Estimates, from a fitted model

Columns: ML-estimated bandgap [eV]; ML-estimated bulk modulus [GPa]; ML-estimated electronic permittivity
Mg₀.₄Fe₀.₆ZnMo₃O₈ is 1.13, 160, 5.6
Ga₂B₃HO₈ (Pnma) is 5.75, 130, 2.9
Ca₁₀V₆O₂₅ (calcium vanadium oxide) is 3.58, 76, 3.6
KGaAg₂S₃ (potassium gallium silver sulfide) is 2.46, 35, 5.1
Br₄Cs₂Ge is 3.00, 11, 3.7
Ba₂Sm₀.₇₅Y₀.₂₅InTe₅ is 1.32, 33, 7.4
Mg₀.₁Zn₀.₉Rh₂O₄ (magnesium zinc rhodium oxide) is 2.13, 200, 6.1
Cs₂SnBr₂.₁₄Cl₃.₈₆ is 3.83, 10, 2.9
RbY₀.₉₇Sc₀.₀₃S₂ (rubidium yttrium scandium sulfide) is 3.91, 47, 4.5
Cs₂MgSn₁.₅₃Ge₁.₄₇Se₈ is 1.98, 18, 5.1
Mg3Sb1.95Pd0.05 is 0.85, 40, 12
Li₀.₄Ag₀.₆GaSe₂ (lithium silver gallium selenide) is 2.14, 49, 6.1
Sc₀.₈₅Er₀.₁₅I₃ (scandium erbium iodide) is 2.69, 14, 4.6
InP₀.₉₈Sb₀.₀₂ is 1.30, 68, 10
Ba₀.₉₆Ca₀.₀₄IBr is 5.48, 25, 3.7
SrYAgSe3 is 2.23, 51, 6.5
Ag₀.₉₉H₀.₀₁IO₄ is 2.07, 52, 4.6
Mg₀.₈Zn₀.₂Se (magnesium zinc selenide) is 3.66, 54, 4.6
Rb₁.₉₂Cs₀.₀₈KDyCl₆ is 6.47, 17, 2.5
Eu2CoSi2S6O (P-421m) is 2.11, 54, 4.9
Pb₃GaNb₄Rb₃O₁₆ is 3.40, 69, 4.5
Cu1.85Zn0.66Cd0.44Ba0.05Sn0.95S4.1 is 1.46, 67, 7.2
Nb2PdO5 is 1.54, 150, 6.8
CsI0.7Br0.3 is 6.07, 13, 3.0
ScPS3 is 2.28, 31, 6.0
GaAs₀.₉₄Bi₀.₀₆ is 1.04, 73, 12
SrNa₂SiSe₄ is 3.34, 30, 4.7
RbLi2.5Cs0.5Se2 is 3.24, 24, 3.9
ZnSb₀.₃As₀.₇ is 0.72, 64, 17
Si₂.₈₂Sn₀.₁₈N₄ is 4.74, 230, 4.1
K₀.₂₅Cs₀.₇₅Nb₃Te₂O₁₂ is 3.49, 70, 4.6
kesterite Ag₂ZnGeSe₄ is 1.60, 51, 7.4